Machine-learning estimates for materials that may not exist

[ML-r2SCAN meta-GGA] H9 Li8 Nb2 O6 Tl3 (I4/mmm, tetragonal): formation energy = -1.22 eV/atom
[ML-r2SCAN+U] BaNi3(CO3)4 (R32): formation energy = -1.71 eV/atom